Surrogate-model predictions

Q: What does ML-estimated HSE06 give for C on As's site next to interstitial Cl in zinc-blende GaAs?
A: The energy released by the reaction C_As(-1) + Cl_i(0) → C_As–Cl_i(-1) is 0.45 eV.